{"formula": "ZnLa2Te4", "sg": "Fd-3m, cubic", "xc": "ML-r2SCAN+rVV10", "intraband plasma frequency [eV]": 0.6}
{"formula": "ScYLa2", "sg": "Fm-3m", "xc": "ML-DFT (r2SCAN)", "intraband plasma frequency [eV]": 3.4}